Surrogate-model predictions for possibly hypothetical materials (not calculations):

With ML-r²SCAN + spin-orbit coupling, we obtain for CaCl6Na2Pb in R3 a valence-band spin splitting of 6.9 meV.
Calculations on calcium zinc oxysulfide in Cmc2_1 with ML-DFT-r2SCAN yield a predicted minimum direct band gap of 3.3 eV.
Calculations on La4Ag2TiIn in R-3m with ML-DFT-r2SCAN yield a resistivity–mean free path product (ρλ) of 30 ×10⁻¹⁶ Ω m².
With ML-DFT-r2SCAN, we obtain for CuNi3Sr in Imma a μ_0M_s of 0.17 T.
With ML-r²SCAN+U+rVV10, we obtain for BiS3Tm in R-3m (remark: 4f levels left out) a predicted minimum direct band gap of 2.0 eV.
With ML-DFT-r2SCAN, we obtain for AsO32V8Y7 in I-4 an abs(dh) of 0.0 pC/N.
With ML-r²SCAN+rVV10, we obtain for Ge3NaP7Sb6Zn3 in C2 (calculated at 300 K) an upper cut-off frequency enclosing 50% of the integrated spectral thermal conductivity κ(ω) of 34 cm-1.
Calculations on AlGaLaSc in F-43m with ML-DFT-r2SCAN yield an interband part of Im ε(ω) at a photon energy of 1 eV of 32.